Machine-learning estimates for possibly hypothetical materials

Calculations on crystalline Ta3NbN4 on top of amorphous Al2O3 with ML-DFT (r2SCAN) (remark: a learned potential made the glass; this method failed a lab check) yield an effective work function of 4.99 eV.

Calculations on NiTi on top of amorphous ZrO2, with 7 O/nm² at the interface with ML-DFT (r2SCAN) (remark: a learned potential made the glass; this method failed a lab check) yield an effective work function of 3.80 eV.

With ML-DFT (r2SCAN), we obtain for largely disordered CdZr on top of amorphous Al2O3, with 2 O/nm² at the interface (remark: a learned potential made the glass; this method failed a lab check) an effective work function of 3.69 eV.

With ML-DFT (r2SCAN), we obtain for SbTa on top of amorphous ZrO2, with 4.5 O/nm² at the interface (remark: a learned potential made the glass; this method failed a lab check) an effective work function of 4.40 eV.